# Approximate values from a learned model for real and hypothetical materials

Q: What does ML-r2SCAN meta-GGA give for amorphous Si0.68La0.32O1.315N0.35 (remark: a learned potential made the glass)?
A: The predicted gap with tail states is 3.52 eV.

Q: What does ML-r2SCAN meta-GGA give for orthorhombic Y2B3C2 in Cmmm, No. 65?
A: The resistivity at 300 K is 23.0 μΩ cm.

Task: estimate the ML-r2SCAN+rVV10 with HSE06 band edges result for Ru (0001) on CaWO4 (001) (scheelite structure).
Answer: electron barrier 1.46 eV

Task: estimate the ML-r2SCAN meta-GGA result for Sc5Zr2N9 in P4/mmm.
Answer: bulk modulus 179 GPa

Task: estimate the ML-DFT (PBEsol) result for Sr3Ca6Ta2Nb4In12 in P-3m1.
Answer: bulk modulus 54 GPa

Q: What does ML-HSE06 hybrid DFT give for tetragonal NbBa8Ni7Si16P32 in I-4, No. 82?
A: The predicted band gap is 0.53 eV.

Task: estimate the ML-DD-RSH-CAM result for a K-for-Ba substitution in fresnoite (Ba2TiSi2O8) (remark: further charges may be stable).
Answer: transition level above valence band (0/-1) 2.29 eV

Q: What does ML-r2SCAN meta-GGA give for YGe14In17 in Pm?
A: The plasma frequency is 1.51 eV.